Output of a DFT surrogate for known or invented materials (not calculations).

## Gd2GeO5 in C2/c, neutral Ge vacancy, Ge-rich
ML-r2SCAN results
formation enthalpy: 9.2 eV

## monoclinic Cu$_{2}$MgSiSeS$_{3}$ (100) surface in Cm
ML-r2SCAN+rVV10 results
surface formation energy: 0.6 J/m^2

## monoclinic VZnFe$_{6}$CoPd$_{3}$ in C2
ML-r2SCAN results
plasma frequency ω$_{p}$: 4.1 eV

## LaGa0.5Lu0.5O3/CaSnO3 on BiAl0.25Sc0.75O3(001)
an ML model of a dielectric-dependent hybrid+SOC results
remark: this method failed a lab check
valence band lineup (LaGa$_{0.5}$Lu$_{0.5}$O$_{3}$ measured from CaSnO$_{3}$): 1.1 eV